Task: estimate the ML-r2SCAN+rVV10 result for H8 N2 O2 [P21/c, No. 14].
Answer: electron effective mass 0.66 m_e

Q: What does ML-r2SCAN+rVV10 give for C6H13MgNO9 [P21, No. 4]?
A: The electron effective mass is 7.5 m_e.

Task: estimate the ML-r2SCAN+rVV10 result for Al3 Sb1 Se1 Te2 [Pca21, No. 29].
Answer: electron effective mass 0.38 m_e

Q: What does ML-r2SCAN+rVV10 give for As6 F6 H9 Nd1 O9 [P-1, No. 2]?
A: The electron effective mass is 2.76 m_e.